# Neural-network predictions for real and hypothetical materials (not calculations)

crystal	symmetry	theory	plasma frequency along the direction where it is lowest [eV]
B3 Pd1 Zn1	P-1	ML-DFT-r2SCAN	2.6
Ga2 Mg1 Pd9	I4/mmm	ML-DFT-r2SCAN	4.0
ZrPt5La2	Immm	ML-DFT-r2SCAN	2.7
Ca2YIr	Pnma	ML-DFT-r2SCAN	1.8